Estimates for ideal, clean interfaces

When the Mg (0001)/Pd₂Si (0001) interface is calculated with estimated r2SCAN+rVV10 (remark: this method has passed no lab check, and failed one on pairs that react), the work of separation W_sep is 2.42 J m⁻².

When Ti₂O₃ (112̄0) on a Na (110) substrate is calculated with estimated r2SCAN+rVV10, the work of separation W_sep is 0.73 J m⁻².

We ran estimated r2SCAN+rVV10 on Th (110) on a tetragonal GeO₂ (110) substrate (remark: this method failed a lab check: work of separation) and found that its work of separation W_sep is 2.53 J m⁻².

We ran estimated r2SCAN+rVV10 on Rh₂P (111) on a Bi (011̄2) substrate and found that its work of separation W_sep is 1.76 J m⁻².

When the Zr (0001)/TaC (001) interface is calculated with estimated r2SCAN+rVV10 (remark: this method has passed no lab check, and failed one on pairs that react), the work of separation W_sep is 3.45 J m⁻².

We ran estimated r2SCAN+rVV10 on CrB (021) on a Ni (100) substrate and found that its work of separation W_sep is 6.05 J m⁻².

We ran estimated r2SCAN+rVV10 on TiNiSn (100) on a Cu₃TaTe₄ (100) substrate and found that its work of separation W_sep is 1.84 J m⁻².

We ran estimated r2SCAN+rVV10 on P42/mnm IrO2(100) on P63/mmc LiO(10-10) (remark: this method failed a lab check: work of separation) and found that its work of separation W_sep is 0.97 J m⁻².

We ran estimated r2SCAN+rVV10 on TaSe₃ (001) on a BaPd (010) substrate and found that its work of separation W_sep is 1.28 J m⁻².

We ran estimated r2SCAN+rVV10 on TiB₂ (0001) on an InSb (111)A substrate (remark: this method failed a lab check: work of separation) and found that its work of separation W_sep is 2.98 J m⁻².

We ran estimated r2SCAN+rVV10 on TiRe (100) on a W₂C (101) substrate and found that its work of separation W_sep is 6.76 J m⁻².

We ran estimated r2SCAN+rVV10 on P3121 IrGe4(10-11) on Pa-3 PdAs2(100) and found that its work of separation W_sep is 1.61 J m⁻².

We ran estimated r2SCAN+rVV10 on YCo₅ (101̄0) on a CuS (0001) substrate and found that its work of separation W_sep is 3.58 J m⁻².

We ran estimated r2SCAN+rVV10 on ZrB₁₂ (100) on a Ni₂Ge (001) substrate and found that its work of separation W_sep is 4.15 J m⁻².

When Th (111) on a HfB₂ (0001) substrate is calculated with estimated r2SCAN+rVV10, the work of separation W_sep is 4.38 J m⁻².

When PaIr₃ (111) on a BaZrO₃ (100) substrate is calculated with estimated r2SCAN+rVV10 (remark: this method failed a lab check: work of separation), the work of separation W_sep is 1.93 J m⁻².